These calculated values have been blurred a little, so none is exact

1. bromellite (BeO), B_Be–Vac_Be center: approximate HSE06 transition level ε(0/−1) measured from the VBM 2.1 eV
2. hafnium oxide HfO2 (space group Pca21), H_i–H_i center: approximate HSE06 transition level ε(0/−2) measured from the VBM 4.38 eV
3. 4H-SiC (space group P63mc), vanadium (V, which isn't a vacancy) on Si's site next to a vacancy of Si: approximate HSE06 (remark: vanadium_Si–v_Si(0) can rearrange into a lower defect; vanadium_Si–v_Si can rearrange into a lower defect) transition level ε(0/−1) measured from the VBM 1.37 eV
4. hexagonal BN, Be_B–N_B center: approximate HSE06 transition level ε(+1/0) measured from the VBM 1.31 eV
5. magnesium oxide MgO (space group Fm-3m), Ti_Mg–Vac_Mg center: approximate HSE06 transition level ε(+2/+1) measured from the VBM 0.33 eV
6. rhombohedral LaAlO3 (space group R-3c), Ca on La's site next to Mg on Al's site: approximate HSE06 (remark: the host may rearrange around Ca_La–Mg_Al(+1)) transition level ε(+1/0) measured from the VBM 0.62 eV
7. bixbyite In2O3, Ti_In–Vac_In center: approximate HSE06 (remark: the host may rearrange around Ti_In–v_In(+2); the host may rearrange around Ti_In–v_In(+1)) transition level ε(+2/+1) measured from the VBM 0.81 eV
8. diamond cubic Si (space group Fd-3m), H_i: approximate HSE06 transition level ε(+1/−1) measured from the VBM 1.12 eV